Estimated by a model fitted to DFT

estimated HSE predicts that the Y_Hf-Ni_i complex in o-HfO2 (Pca2_1) has a pair binding energy (Y_Hf (q = -1) + Ni_i (q = +3) -> (Y_Hf–Ni_i) (q = +2), positive = bound) of 0.72 eV.